Estimated by a model fitted to DFT

[ML-r2SCAN+rVV10] fcc Th (111) on tetragonal Ti2N (111): work of separation = 2.89 J/m²
[ML-r2SCAN+rVV10] hexagonal MnBi (10-10) on cubic LaH2 (111): work of separation = 1.25 J/m²
[ML-r2SCAN+rVV10] cubic GaP (110) on rhombohedral RbLaO2 (0001): work of separation = 0.28 J/m²
[ML-r2SCAN+rVV10] I4/m Ti4O5(100) on P6/mmm TaB2(10-12): work of separation = 3.4 J/m²
[ML-r2SCAN+rVV10] C2/m MgMoO4(110) on Cmcm TlI(010): work of separation = 0.26 J/m²
[ML-r2SCAN+rVV10] tetragonal NbPd3 (112) on rhombohedral GaF3 (10-14) (remark: this method failed a lab check: work of separation): work of separation = 1.33 J/m²
[ML-r2SCAN+rVV10] P63/mmc Mg(0001) on P-4m2 AlInP2(100) [zincblende (110)] (remark: this method failed a lab check: work of separation): work of separation = 1.11 J/m²
[ML-r2SCAN+rVV10] orthorhombic RuSb2 (101) on cubic Mg3NF3 (100): work of separation = 0.83 J/m²
[ML-r2SCAN+rVV10] β-Mo2N (001) on monoclinic BiSe2 (100) (remark: this method failed a lab check: work of separation): work of separation = 2.57 J/m²
[ML-r2SCAN+rVV10] F-43m SiC(110) on P212121 BeO2H2(001): work of separation = 2.3 J/m²
[ML-r2SCAN+rVV10] monoclinic Pt3Si (110) on hexagonal Ta4AlC3 (0001): work of separation = 5.23 J/m²
[ML-r2SCAN+rVV10] cubic Nb3Al2C (100) on cubic TiC (100): work of separation = 3.38 J/m²
[ML-r2SCAN+rVV10] cubic NbO (100) on D03 LaMg3 (100): work of separation = 2.05 J/m²
[ML-r2SCAN+rVV10] Fm-3m ScSb(100) on Cmcm Pd3S(001): work of separation = 1.85 J/m²
[ML-r2SCAN+rVV10] hexagonal Sc2O2S (0001) on half-Heusler DyNiSb (110): work of separation = 1.02 J/m²
[ML-r2SCAN+rVV10] L12 CuAu3 (110) on tetragonal Ti5Se4 (100): work of separation = 1.57 J/m²